ML-r²SCAN predicts that an YPt3 contact to β-Ga2O3(100) has an interfacial energy γ of -0.32 J m⁻².

ML-r2SCAN+rVV10 gives bilayer TaCo2Te2 (remark: this method failed a lab check) a reversible work of separation per unit interface area of 0.378 J m⁻².

ML-r²SCAN predicts that YIn2Ge2 (space group I4/mmm) has a room-temperature resistivity of 34.7 μΩ cm.

ML-r²SCAN predicts that a dilute Y solute in fcc chromium metal has a solution energy relative to the elemental solute of 3.20 eV.

ML-RPBE gives the (100) surface of LiPd2Si (space group Fm-3m) an energy of sulfur adsorption with the revised Perdew–Burke–Ernzerhof (RPBE) functional of -1.55 eV.

ML-HSE gives the (110) surface of Ca3MgO4 (calcium magnesium oxide) (space group P4/mmm, #123) (from the bulk band edges) an ionization potential (IP) of 5.07 eV.

ML-r²SCAN gives a-SiO2/BeO_x/a-HfO2 (remark: a learned potential made the glass; this method failed a lab check; the HfO2 is largely crystalline) a Vth shift of 0.054 V.

ML-r²SCAN predicts that SrZr4(TaO4)6 (space group R-3, #148) has a hole effective mass mp* of 6.3 mₑ.

ML-r2SCAN with hybrid band edges predicts that amorphous Si0.9Mg0.1Se1.9 on 4H-SiC (remark: a learned potential made the glass; this method failed a lab check) has a ΔEc (Si0.9Mg0.1Se1.9 relative to 4H-SiC) of 1.19 eV.

ML-r2SCAN+rVV10 predicts that the (111) surface of Mn5Sb8 (manganese antimonide) (space group P-1, #2) has a work function of 4.47 eV.

ML-r²SCAN gives H2Si2O3 (HSQ) (space group Ccc2, #37) a hole effective mass mp* of 4.7 mₑ.

ML-r²SCAN predicts that Ba3Pb2Ti6SnO18 (space group Amm2, #38) has a shear modulus μ of 44.0 GPa.

ML-r2SCAN+rVV10 gives the (001) surface of ZrGeTe4 (space group Cmc21) (from the bulk band edges) an ionization potential (IP) of 4.82 eV.

ML-r²SCAN gives Hf6RuPb2 intermetallic (space group P-62m, #189) an unscreened plasma frequency ωp from the r²SCAN functional of 3.38 eV.

ML-r2SCAN+rVV10 with HSE06 band edges gives R-3c Al2O3(0001) on F-43m BeS(110) a VBO (Al2O3 − BeS) of -1.82 eV.

ML-r²SCAN predicts that BaYAlO4 (barium yttrium aluminum oxide) (space group P4_2/nmc, #137) has a K0 of 152 GPa.